Be1 C1 N2 (I-42d), Mg_{Be}
functional: ML-HSE
remark: further charges may be stable
acceptor ionization energy (-1/0): 4.99 eV

Cu2 S2 Se1 Si1 (Imm2), F_{S}
functional: ML-HSE
remark: further charges may be stable
acceptor ionization energy (-1/0): 1.08 eV